Calculated results with some random noise added

formula; space group; case; functional; remark; result
α-quartz SiO2; -; substitutional zirconium on the silicon sublattice beside gallium at a silicon site; approximate HSE06; the host may rearrange around Ga_Si–Zr_Si(+1); binding energy of the complex formed via Ga_Si(+1) + Zr_Si(0) → Ga_Si–Zr_Si(+1) 0.15 eV
Cu2O; Pn-3m; O vacancy beside a Na atom occupying a Cu site; approximate HSE06; -; binding energy (positive if they attract) (Na_Cu(0) + v_O(0) → Na_Cu–v_O(0)) -0.68 eV
bixbyite In2O3; Ia-3; F at an interstitial site paired with C occupying one O site at nearest-neighbour distance; approximate HSE06; "C_O–F_i(+2) can rearrange into a lower defect; F_i can rearrange into a lower defect"; binding energy (positive if they attract) (between neutral defects) 2.14 eV
silicon; -; In_Si-S_Si complex; approximate HSE06; -; binding energy, neutral complex from neutral partners 2.43 eV
h-BN; -; substitutional Si on the B site directly beside Si at a site normally held by B; approximate HSE06; -; fixed-charge binding energy (q = +1) 0.57 eV
4H-SiC; -; B on the C site paired with substitutional Si on the C sublattice; approximate HSE06; -; binding energy in the neutral charge state 0.37 eV
wurtzite ZnO; -; O vacancy next to a single Si atom replacing Zn; approximate HSE06; Si_Zn–v_O(+4) may not be converged; binding energy of the +4 complex -1.45 eV
2H-WS2; P63/mmc; vacancy of S next to interstitial H; approximate HSE06; -; binding energy of the pair in charge state +1 1.43 eV
zircon-type HfSiO4; -; Si on Hf's site next to Si on Hf's site; approximate HSE06; -; pair binding energy at total charge -2 3.96 eV
α-Al2O3; -; C_Al-H_i pair; approximate HSE06; -; fixed-charge binding energy for C_Al(-1) + H_i(+1) → C_Al–H_i(0) 3.69 eV
diamond; -; B on the C site paired with substitutional Si on the C sublattice; approximate HSE06; -; fixed-charge binding energy (q = +1) 1.06 eV
ZnTe; F-43m; Te vacancy beside substitutional Cl on the Te sublattice; approximate HSE06; "the host may rearrange around Cl_Te–v_Te(-1); the host may rearrange around Cl_Te(-1); v_Te can rearrange into a lower defect"; binding energy at E_F = the conduction band's bottom 1.13 eV
w-AlN; -; complex of Be substituting for Al and S replacing a N atom; approximate HSE06; -; binding energy when E_F lies at the conduction band's bottom 1.15 eV
InGaZnO4; P2/m; Al on the Ga sublattice as a nearest neighbour of substitutional Sn on the Ga site, an ordered alloy; approximate HSE06; -; charge-neutral pair binding energy 0.59 eV
beta-Ga2O3; C2/m; O vacancy next to Si substituting for Ga; approximate HSE06; -; binding energy for E_F pinned at the conduction band's bottom -1.27 eV
monoclinic HfO2; -; hydrogen atom at an interstitial site beside a hydrogen atom at an interstitial site; approximate HSE06; -; binding energy, neutral complex from neutral partners 3.3 eV